Surrogate-model predictions

With ML-predicted r2SCAN+rVV10, we obtain for Pt(111) on Si-ended La2SiO5(010) (X1 oxyorthosilicate structure) (remark: this method failed a lab check: a work of adhesion's change between two substrates) an ideal work of separation of 0.99 J m⁻².
Calculations on Ni3Ge(111) [Pm-3m] grown on MoSe2(0001) [P63/mmc] with ML-predicted r2SCAN+rVV10 (remark: this method failed a lab check: work of separation) yield an ideal work of separation of 1 J m⁻².
With ML-predicted r2SCAN+rVV10, we obtain for ZrH2(101) [I4/mmm] grown on AuSn4(010) [Ccce] an ideal work of separation of 1.37 J m⁻².
With ML-predicted r2SCAN+rVV10, we obtain for Nb3Pt(110) [Pm-3n] grown on TiRe(110) [Pm-3m] an ideal work of separation of 5.19 J m⁻².
Calculations on Pm-3m Ni3Si(110) on P63/mmc PdTe(0001) with ML-predicted r2SCAN+rVV10 yield an ideal work of separation of 3.48 J m⁻².
Calculations on Na(110) on TiO2(101) (rutile structure) with ML-predicted r2SCAN+rVV10 (remark: this method failed a lab check: a work of adhesion's change between two substrates) yield an ideal work of separation of 1.2 J m⁻².
Calculations on R-3m AgScO2(0001) on 4H SiC(11-20) with ML-predicted r2SCAN+rVV10 yield an ideal work of separation of 1.83 J m⁻².
Calculations on InSiTe3(0001) [P-31m] grown on Ge4As2Te7(0001) [R-3m] with ML-predicted r2SCAN+rVV10 yield an ideal work of separation of 0.36 J m⁻².
Calculations on R-3c PrAlO3(01-12) on Pnma BaI2(100) with ML-predicted r2SCAN+rVV10 yield an ideal work of separation of 0.86 J m⁻².
With ML-predicted r2SCAN+rVV10, we obtain for Fm-3m DyH2(111) on P63/mmc Mg(0001) an ideal work of separation of 1.07 J m⁻².
With ML-predicted r2SCAN+rVV10, we obtain for Ca3BiN(100) [Pm-3m] grown on ScAlN2(010) [Pmc21] [wurtzite (10-10)] an ideal work of separation of 1.76 J m⁻².
Calculations on K(110) [Im-3m] grown on NbAs(001) [I41md] with ML-predicted r2SCAN+rVV10 yield an ideal work of separation of 0.9 J m⁻².
With ML-predicted r2SCAN+rVV10, we obtain for RuAl(110) on B-terminated YB2(0001) (aluminium diboride structure) (remark: this method has passed no lab check, and failed one on pairs that react) an ideal work of separation of 5.54 J m⁻².
Calculations on Pm-3m YbHg(100) on I4/mcm Fe2B(001) with ML-predicted r2SCAN+rVV10 yield an ideal work of separation of 3.51 J m⁻².
Calculations on Tl(0001) on TaN-terminated Ta2N(10−11) (ε-Fe2N structure) with ML-predicted r2SCAN+rVV10 (remark: this method has passed no lab check, and failed one on pairs that react) yield an ideal work of separation of 1.43 J m⁻².
Calculations on ZnTe(110) [F-43m] grown on InGaSb2(100) [P-4m2] [zincblende (110)] with ML-predicted r2SCAN+rVV10 yield an ideal work of separation of 0.97 J m⁻².
With ML-predicted r2SCAN+rVV10, we obtain for LaBi(100) [Fm-3m] grown on YAg(100) [Pm-3m] an ideal work of separation of 1.63 J m⁻².
With ML-predicted r2SCAN+rVV10, we obtain for HfMo2(100) [Fd-3m] grown on IrSi(011) [Pnma] an ideal work of separation of 4.56 J m⁻².
Calculations on Ac(100) [Fm-3m] grown on InGaAs2(112) [P-4m2] [zincblende (110)] with ML-predicted r2SCAN+rVV10 (remark: this method failed a lab check: work of separation) yield an ideal work of separation of 1.73 J m⁻².
Calculations on TaSb2(10-1) [C2/m] grown on FeNi3(110) [Pm-3m] with ML-predicted r2SCAN+rVV10 yield an ideal work of separation of 2.72 J m⁻².
With ML-predicted r2SCAN+rVV10, we obtain for Pm-3m NiAl(110) on P4/nmm CaHBr(001) (remark: this method failed a lab check: work of separation) an ideal work of separation of 0.23 J m⁻².
With ML-predicted r2SCAN+rVV10, we obtain for Ru(10-10) [P63/mmc] grown on CaCd2P2(10-11) [P-3m1] (remark: this method failed a lab check: work of separation) an ideal work of separation of 2.39 J m⁻².
With ML-predicted r2SCAN+rVV10, we obtain for ZrB2(10-11) [P6/mmm] grown on Co(0001) [P63/mmc] an ideal work of separation of 4.1 J m⁻².
Calculations on HfC(100) [Fm-3m] grown on BaBr2(100) [Pnma] with ML-predicted r2SCAN+rVV10 (remark: this method failed a lab check: work of separation) yield an ideal work of separation of 0.42 J m⁻².